Crystal & Space group & System & Theory & Remark & Result \\
\hline
Zn3CdO4 & Cmmm & (021) surface & ML-DFT-r2SCAN & - & VBM depth below vacuum 5.02 eV \\
PbTi/HfSiO4 gate stack & - & - & ML-DFT-r2SCAN & a learned potential made the glass; this method failed a lab check & eWF 4.24 eV \\
triclinic C5H12CuIN2In & P-1, #2 & - & ML-r2SCAN+rVV10 & - & bulk elastic modulus 13.3 GPa \\
BaSnO3/AgTaO3 on LSAT(001) & - & - & an ML model of a dielectric-dependent hybrid with spin–orbit coupling & this method failed a lab check & valence band lineup (BaSnO3 measured from AgTaO3) -1.22 eV \\
1L WSe2 on a Zr(10-10) electrode & - & - & ML-r2SCAN+rVV10 with HSE06 band edges & this method failed a lab check & Schottky barrier height for electrons 0.75 eV \\
Lu2HfN3 & P-3m1 & - & ML-DFT-r2SCAN & - & bulk elastic modulus 220 GPa \\
platinum containing dissolved iodine at 850 kelvin & - & - & ML-DFT-r2SCAN & - & Gibbs free energy of grain boundary segregation -0.97 eV \\
AgGa2AsSe2 & I-4m2 & (116) surface, from the bulk band edges & ML-r2SCAN+rVV10 & - & VBM depth below vacuum 5.20 eV \\
P63/mmc Hf(10-10) on Fm-3m LiF(100) & - & - & ML-r2SCAN+rVV10 with HSE06 band edges & this method failed a lab check & Schottky barrier height for electrons 4.34 eV \\
KTa0.25Sb0.75O3/CaSnO3 on K0.5Ag0.5SbO3(001) & - & - & an ML model of a dielectric-dependent hybrid with spin–orbit coupling & this method failed a lab check & conduction band lineup (CaSnO3 measured from KTa0.25Sb0.75O3) 1.54 eV \\
Al31.1Te8.8O52.4N7.8 glass & - & - & ML-r2SCAN with HSE06's shift & a learned potential made the glass; this method failed a lab check & predicted Tauc band gap 4.00 eV \\
tetragonal CuMnBeAlTe4 & I-4, #82 & - & ML-DFT-r2SCAN & - & bulk elastic modulus 51.6 GPa \\
aluminum-germanium-selenium glass (22 at.% Al, 7 at.% Ge and 71 at.% Se) & - & - & ML-r2SCAN with HSE06's shift & a learned potential made the glass; this method failed a lab check & predicted Tauc band gap 1.66 eV \\
1L BiOI on a WSi2(110) electrode & - & - & ML-r2SCAN+rVV10 with HSE06 band edges & this method failed a lab check & Schottky barrier height for electrons -0.58 eV \\
Be10O7N2 & R3m & - & ML-DFT-HSE06 & - & predicted E_g 6.14 eV \\
orthorhombic MoRh5Pt6 & Immm, #71 & - & ML-DFT-r2SCAN & - & shear modulus 121 GPa \\